Estimated by a model fitted to DFT

Crystal, Space group, System, Functional, Result
HfO2, -, "Cr atom at an interstitial site in charge state +2, monoclinic", estimated r2SCAN, migration barrier 2.79 eV
AlAs, -, "+1 state of vacancy-assisted P on As sites (with V_As), zinc-blende", ML-predicted HSE06, hopping barrier for long-range diffusion 2.51 eV
SiC, -, "interstitial In carrying total charge +3, 3C", ML-estimated r2SCAN, kinetic barrier to long-range diffusion 2.85 eV
BeO, -, "Zr interstitial in the +2 charge state, wurtzite", estimated HSE06, migration energy 1.67 eV
zinc-blende ZnTe, -, +3 state of interstitial Hf, ML-estimated HSE06, hopping barrier for long-range diffusion 1.69 eV
monoclinic ZrO2, -, B_int in the +1 charge state, surrogate r2SCAN, hopping barrier for long-range diffusion 1.2 eV
HfSiO4, I41/amd, "Mn in interstitial configuration, q = 0, zircon-type", ML-HSE06, energy barrier for diffusion (excluding formation) 0.65 eV
W, Im-3m, "Fe migration by the vacancy mechanism, bcc, on W's site, paired with a vacancy of W", ML-r2SCAN, hopping barrier for long-range diffusion 1.9 eV
Ta, Im-3m, "Ba(Ta) diffusing via V(Ta), bcc", ML-estimated r2SCAN, rate-limiting migration barrier 1.53 eV
GaAs, -, "W atom at an interstitial site carrying total charge +3, zinc-blende", ML-predicted r2SCAN, long-range migration barrier 1.65 eV
α-quartz SiO2, -, Au(i) in charge state 0, ML-estimated r2SCAN, activation energy for migration 0.31 eV
wurtzite GaN, -, mobile interstitial As carrying total charge +5, ML-estimated HSE06, migration enthalpy 2.1 eV